At the ML-r²SCAN level, orthorhombic Ta3Pb3S4 (#38) shows an elastic constant C44 of 16.8 GPa. At the ML-r²SCAN level, monoclinic YSr4Pd (#15) shows an elastic constant C44 of 9.4 GPa. According to ML-r²SCAN, DyIrMg4 (Cmcm) has an elastic constant C44 of 34.9 GPa. At the ML-r2SCAN+rVV10 level, triclinic C7H14ClNS2Ca (#2) shows an elastic constant C44 of 7.1 GPa. At the ML-r²SCAN level, tetragonal NbRu (#123) shows an elastic constant C44 of 60.5 GPa. According to ML-r²SCAN, tetragonal V2In2B2C (#139) has an elastic constant C44 of 50.1 GPa. According to ML-r²SCAN, monoclinic KNa7PN7O24 (#4) has an elastic constant C44 of 12.3 GPa. At the ML-r²SCAN level, tetragonal La4Be6Si4Ge4BPt (#123) shows an elastic constant C44 of 66.4 GPa. At the ML-r²SCAN level, tetragonal Y2Cu2Al (#127) shows an elastic constant C44 of 42.1 GPa. At the ML-r²SCAN level, Mg18Zn2Ga3Pd (C2/c) shows an elastic constant C44 of 28.2 GPa. At the ML-r²SCAN level, orthorhombic Y8Hf2Pd2RuPt14 (#38) shows an elastic constant C44 of 55.6 GPa. According to ML-r²SCAN, rhombohedral Ti8Nb6Al (#148) has an elastic constant C44 of 36.1 GPa. According to ML-r2SCAN and HSE06, monoclinic Y4MnZnSiS10 (#5) has an elastic constant C44 of 37.2 GPa. At the ML-r²SCAN level, EuCoRhGe2 (I-4m2) shows an elastic constant C44 of 68.6 GPa. According to ML-r2SCAN+rVV10, monoclinic Pr3MoI3 (#11) has an elastic constant C44 of 17.3 GPa. At the ML-r²SCAN level, Ti5Al4C7 (R-3m) shows an elastic constant C44 of 140.5 GPa.